Estimates, from a fitted model

For each compound: ML-estimated ionisation potential [electron volts]; ML-estimated bulk modulus [GPa]; ML-estimated atomic volume [Å³]
TeCl2 (space group Pnma) is 6.64, 15.3, 29.7
P₅O₈ is 7.72, 12.0, 15.86
orthorhombic Ca₅Sn₂Sb₀.₀₃As₅.₉₇ (space group Pbam) is 4.03, 52, 25.7
Si₉W₆N₂₀ is 5.83, 201, 10.71
CdMoSe3 is 5.52, 51, 22.6
trigonal ZrS₀.₅₈Se₁.₄₂ (space group P3̄m1) is 6.33, 36.6, 24.4
hexagonal Hf₂N₂O (space group P6₃/mmc) is 6.14, 217, 12.32
BiAg₃S₃ is 5.38, 32.2, 22.1
Te₀.₉₉Se₀.₀₁ is 5.36, 19.3, 34.0
LiCSO is 7.09, 25.0, 14.03
SiMoBr₄Cl₄ is 6.72, 10.8, 29.5
Sr₃AlP₃ is 3.85, 49.3, 26.7
hafnium sesquioxide (Hf₂O₃) is 4.63, 200, 12.08
CaMg₂P₂ is 4.58, 58, 21.7
DyGaAs₂ is 4.92, 81, 21.9
Na6GaSb3 is 3.39, 23.8, 29.3
Li₀.₁Mg₀.₉Ge₁.₁Ga₀.₉N₃ is 6.17, 162, 11.81
Ag₃MgS₃ is 5.81, 56, 20.0
CuAsS₂ is 5.40, 51, 19.07
Rb₅GeAs₃ is 2.25, 17.9, 35.2
Zn₀.₃Ba₀.₇S is 5.24, 47.6, 27.1
ordered Ca₀.₅Ba₀.₅F₂ is 9.24, 63, 16.40
CuCON is 6.33, 16.5, 13.97
cubic Ne₀.₃Si₀.₇ (space group Fm3̄m) is 5.87, 40.2, 18.05